Approximate values: calculated results with some random noise added.

Note on boron hopping between interstitial positions in rhombohedral yttrium oxyfluoride (triply positive) (remark: In r2SCAN a form with the displaced host atom further from the guest, or the host further rearranged, lies up to 0.2 eV below the lowest compact form; In r2SCAN the search met a form with two or more host atoms on other elements' sites, 1.2 eV under the path's top): migration barrier (within the (0 0 1) plane) with approximate HSE is about 1.14 eV.
What does approximate r²SCAN give for the segregation energy (from the interior of Ge) of nitrogen replacing germanium or silicon at the interface between the Ge layer and the Si0.25Ge0.75(001) substrate (impurity sheet density 0.79×10¹⁴ cm⁻²) (remark: another sort of site lies lower; the alloy is an ordered stand-in)? about -0.18 eV.
Going by approximate r²SCAN, the solute-vacancy binding energy (positive if they attract) for the indium–vacancy pair moving on the aluminum sublattice in aluminum should be about 0.3 eV.
The table lists the approximate HSE transition level below conduction band (-1/-2) for a cadmium–zinc defect pair (Cd_Ga–Zn_Ga) in gallium phosphide as about 1.7 eV.
In approximate HSE, the transition level above valence band (0/-2) associated with a calcium–chlorine defect pair (Ca_Al–Cl_O) in α-alumina (remark: Ca_Al–Cl_O(-2) has rearranged away from the named sites; the host may rearrange around Ca_Al–Cl_O(-2); at or just beyond a band edge in HSE06) is about 7.91 eV.
The table lists the approximate r²SCAN+rVV10 with HSE06 band edges valence offset (film less substrate) for the orthorhombic TlAgTe (101)/monoclinic HfZrO4 (102) [ferroelectric hafnia (210)] interface as 2.80 eV.
Here the transition level above valence band (0/-1) for aluminum on the yttrium site (Al_Y) in bixbyite yttrium oxide is given by approximate PBE0 as about 5.62 eV.
The transition level below conduction band (+8/+6) for a sulfur–tin defect pair (S_O–Sn_Hf) in monoclinic hafnium oxide (No. 14) (remark: S_O–Sn_Hf(+8) has rearranged away from the named sites; the host may rearrange around S_O–Sn_Hf(+8); S_O–Sn_Hf(+8) may not be converged; the host may rearrange around S_O–Sn_Hf(+6); S_O–Sn_Hf(+6) may not be converged; a level of S_O–Sn_Hf may be missing), according to approximate HSE, is about 5.65 eV.
